Surrogate-model predictions

Within ML-predicted HSE06, one Cu atom in an interstitial position immediately neighbouring Sc substituting for Zr in monoclinic ZrO2 (remark: shallow levels aren't counted) is found to have a ε(+1/0) above the valence band maximum of 2.67 eV.
A complex of Ca at a Ga site and Hf in place of one Ga atom in alpha-GaN was studied in ML-estimated HSE06, where its binding energy of the complex formed via Ca_Ga(0) + Hf_Ga(+1) → Ca_Ga–Hf_Ga(+1) equals 0.24 eV.